Estimated by a model fitted to DFT

Within ML-estimated r2SCAN+rVV10, Pnma Ca3SiO(110) on R-3m Ba2NF(01-12) is found to have a work of separation of 1.27 J/m².

Within ML-estimated r2SCAN+rVV10, TaSe₃(001) (P2₁/m) on GaSb(110) (F4̄3m) (remark: this method failed a lab check: work of separation) is found to have a work of separation of 0.41 J/m².

Fe₂B(211) (I4/mcm) on AgAlSe₂(110) (I4̄2d) was studied in ML-estimated r2SCAN+rVV10 (remark: this method failed a lab check: work of separation), where its work of separation equals 1.44 J/m².

Within ML-estimated r2SCAN+rVV10, Ge(111) (Fd3̄m) on SrZnF₄(112) (I4₁/a) is found to have a work of separation of 0.94 J/m².

Within ML-estimated r2SCAN+rVV10, Mo(110) on BaO-ended BaZrO3(001) (cubic perovskite structure) (remark: this method failed a lab check: a work of adhesion's change between two substrates) is found to have a work of separation of 0.86 J/m².

Zr(0001)/SiC(110) (zinc blende structure) was studied in ML-estimated r2SCAN+rVV10 (remark: this method failed its lab check), where its work of separation equals 4 J/m².

Within ML-estimated r2SCAN+rVV10, SiTe₂(011̄1) (P3̄m1) on TlBr(110) (Pm3̄m) (remark: this method failed a lab check: work of separation) is found to have a work of separation of 0.22 J/m².

TiAl(101) (P4/mmm) on Co(100) (Fm3̄m) was studied in ML-estimated r2SCAN+rVV10, where its work of separation equals 4.89 J/m².